# Estimates from a network trained on simulations for materials that may not exist

Within ML-r2SCAN+rVV10, the Al₂O₃(112̄3) [R3̄c]/NiSi(001) [Pnma] interface (remark: this method failed a lab check) is found to have a work of separation per unit area of 2.01 J/m^2. The (101) facet of La₄CoInBi [P4/mmm, tetragonal] was studied in ML-r²SCAN, where its vacuum work function equals 2.81 eV. The (210) surface of SrHfSnS4 [Pnma] was studied in ML-r2SCAN+rVV10, where its ionisation energy equals 5.00 eV. Within ML-r2SCAN+rVV10, Fm-3m HfC(100) on P63/mmc Sc2O2S(0001) (remark: this method failed a lab check) is found to have a work of separation per unit area of 1.08 J/m^2. the Si₃Ge(110) [P4̄m2] [diamond structure (100)]/CdS(112̄0) [P6₃mc] interface was studied in ML-r2SCAN+rVV10 (remark: this method failed a lab check), where its work of separation per unit area equals 1.29 J/m^2. Within ML-r²SCAN, Ag₄HP₅O₁₅ [C2/m, monoclinic] is found to have a hole effective mass of 8.2 m0. Ti₂GaC(0001) [P6₃/mmc]/CaWO₄(101) [I4₁/a] was studied in ML-r2SCAN+rVV10 with HSE06 band edges (remark: this method failed a lab check), where its n-type Schottky barrier height equals 0.47 eV. Within an ML model of an optimally tuned hybrid with spin-orbit coupling, Ca₁₄HgCdO₁₆ [P4/mmm, tetragonal] is found to have an estimated VBM–CBM gap of 3.50 eV. Ba₃Al₂Zn₂F₂ [Cm, monoclinic] was studied in ML-r²SCAN, where its shear modulus equals 20.0 GPa. Within ML-r2SCAN+rVV10, AgRhS₂ [R3m, rhombohedral] is found to have a formation energy from the elements of -0.42 eV per atom. Within ML-r2SCAN+rVV10 with HSE06 band edges, HoTe(100) [Fm3̄m]/HfZrO₄(110) [P1̄] [baddeleyite (110)] (remark: this method failed a lab check; 4f levels left out) is found to have an n-type Schottky barrier height of 0.66 eV. an a-Mg₂Ta₂O₇/GaN stack was studied in ML-r2SCAN with hybrid band edges (remark: a learned potential made the glass; this method failed a lab check), where its conduction band offset (CBO, Mg₂Ta₂O₇ relative to GaN) equals 1.67 eV. Within ML-r2SCAN and r2SCAN+rVV10, Fr₂VSe₂S [C2/m, monoclinic] is found to have a total (electronic + ionic) dielectric constant of 7.2. Ta(110) on LiGaO2(100) (β-NaFeO2 structure) was studied in ML-r2SCAN+rVV10 (remark: this method failed a lab check), where its interface separation energy equals 2.89 J/m^2. Niobium replacing tungsten (Nb_W) in MgWO₄ [P2/c, monoclinic] was studied in ML-DD-RSH-CAM (remark: further charges may be stable), where its charge-state transition level (0/-) referenced to the VBM equals 2.07 eV. AlSb(001) contacted by PdTe was studied in ML-r²SCAN, where its interfacial energy per unit area (γ_int) equals 0.17 J/m^2.